Estimates for ideal, clean interfaces

1. polar orthorhombic ZrO2(210)/CuAlS2(101) stack: surrogate r2SCAN+rVV10 work of separation 1.52 J/m²
2. CuZn(110)/IrO2(100) (rutile structure) stack: surrogate r2SCAN+rVV10 (remark: this method has passed no lab check, and failed one on pairs that react) work of separation 2.7 J/m²
3. TmTl(100)/YNiSb(110) stack: surrogate r2SCAN+rVV10 (remark: this method failed a lab check: work of separation) work of separation 2.23 J/m²
4. Mo2C(101)/SrMg(110) stack: surrogate r2SCAN+rVV10 work of separation 2.43 J/m²
5. P6/mmm SrPd5(0001) on P6422 TaSi2(0001): surrogate r2SCAN+rVV10 work of separation 4.42 J/m²
6. FeB(210)/TiGe2(111) stack: surrogate r2SCAN+rVV10 work of separation 2.24 J/m²
7. SrIn2P2(0001)/rhombohedral MoS2(0001) stack: surrogate r2SCAN+rVV10 work of separation 0.58 J/m²
8. MoB2(01-12)/LaPt2(110) stack: surrogate r2SCAN+rVV10 work of separation 3.06 J/m²
9. Mo2C(101)/MoGe2(001) stack: surrogate r2SCAN+rVV10 work of separation 4.29 J/m²
10. TbMg(100)/NbGa3(101) stack: surrogate r2SCAN+rVV10 work of separation 3.02 J/m²
11. Si2N2O(100)/CaGeN2(110) stack: surrogate r2SCAN+rVV10 work of separation 2.03 J/m²
12. Cu3Al(001)/PdP2O6(210) stack: surrogate r2SCAN+rVV10 (remark: this method failed a lab check: work of separation) work of separation 1.85 J/m²
13. SrSn(111)/Ti2GaC(0001) stack: surrogate r2SCAN+rVV10 work of separation 2.36 J/m²
14. Dy(0001)/Li(111) stack: surrogate r2SCAN+rVV10 work of separation 1.35 J/m²
15. ThO2(111)/As2SO6(001) stack: surrogate r2SCAN+rVV10 work of separation 0.54 J/m²
16. monoclinic HfZrO4(102) [ferroelectric hafnia (210)]/SnSe(100) [Pnma] stack: surrogate r2SCAN+rVV10 work of separation 0.66 J/m²